Surrogate-model predictions

- zinc-blende GaAs, first-neighbour pair formed by Mg at a site normally held by Ga and the Al_Ga substitutional defect: estimated HSE06 binding energy (positive if they attract) (between neutral defects) -0.01 eV
- HfO2 in P21/c, Fe hopping via vacancies, monoclinic, on Hf's site, paired with a vacancy of Hf, charge 0: ML-predicted r2SCAN migration energy 3.2 eV
- SiC in F-43m, Ti migration by the interstitial mechanism, 3C, charge +2: estimated r2SCAN diffusion barrier 2.68 eV
- β-Si3N4 in P63/m, Mn_i-O_i pair: ML-estimated HSE06 binding energy (positive if they attract) (Mn_i(0) + O_i(-2) → Mn_i–O_i(-2)) 0.67 eV
- zinc-blende ZnSe, beryllium at a zinc site next to calcium at a zinc site: ML-HSE06 binding energy for Be_Zn(0) + Ca_Zn(0) → Be_Zn–Ca_Zn(0) 0.17 eV
- bixbyite In2O3, La occupying one In site with the N_i defect as its nearest neighbour: ML-estimated HSE06 fixed-charge binding energy for La_In(0) + N_i(-1) → La_In–N_i(-1) 0.4 eV
- wurtzite GaN in P63mc, 1NN complex of substitutional Y on the Ga site with the Sn-on-Ga substitution: ML-predicted HSE06 binding energy of the complex formed via Sn_Ga(+1) + Y_Ga(0) → Sn_Ga–Y_Ga(+1) -0.03 eV
- HfZrO4 in Pc, V_O defect paired with In at a site normally held by Zr at nearest-neighbour distance, an ordered alloy: ML-estimated HSE06 complex binding energy for total charge -1 0.98 eV
- TiO2 in P42/mnm, As atom at an interstitial site, q = +3, rutile: ML-estimated r2SCAN kinetic barrier to long-range diffusion 1.11 eV
- α-Al2O3 in R-3c, Ca in place of one Al atom paired with an extra, interstitial O atom: ML-HSE06 binding energy evaluated at the valence band's top 0.63 eV
- fluorite CaF2, B_Ca substitutional defect with the N_F substitutional defect as its nearest neighbour: ML-estimated HSE06 pair binding energy at total charge -3 0.78 eV
- GeO2 in P42/mnm, interstitial Sb atoms in the +5 charge state, rutile: ML-predicted r2SCAN energy barrier for diffusion (excluding formation) 1.98 eV
- orthorhombic Si2N2O, W in interstitial configuration in the +1 charge state: ML-estimated HSE06 migration barrier 0.85 eV
- Cu2O, interstitial Mn atoms in the 0 charge state, cuprite: ML-r2SCAN activation energy for migration 0.28 eV
- c-Si, substitutional phosphorus on the silicon sublattice paired with a hydrogen atom at an interstitial site: estimated HSE06 reaction energy gain for P_Si(+1) + H_i(+1) → P_Si–H_i(+2) -0.48 eV
- cubic Sc2O3 in Ia-3, nearest-neighbour configuration of N substituting for O and substitutional C on the O site: surrogate HSE06 association energy for C_O(+3) + N_O(-1) → C_O–N_O(+2) 3.01 eV
- crystalline InGaZnO4, with Ga and Zn ordered in rows, complex of the P-on-O substitution and Ba on the Zn sublattice at nearest-neighbour separation: ML-HSE06 binding energy with the Fermi level at mid-gap 0.77 eV
- quartz (SiO2) in P3221, nearest-neighbor pair of interstitial O and an extra, interstitial N atom: estimated HSE06 (remark: shallow levels aren't counted) 0/-1 thermodynamic level (from VBM) 4.05 eV
- ZnO in P63mc, interstitial iron diffusion, wurtzite, charge +1: ML-estimated HSE06 migration barrier 0.48 eV
- monoclinic ZrO2, single Se atom replacing O as a nearest neighbour of Sc occupying one Zr site: ML-estimated HSE06 energy lowering upon pairing, Sc_Zr(-1) + Se_O(0) → Sc_Zr–Se_O(-1) 0.25 eV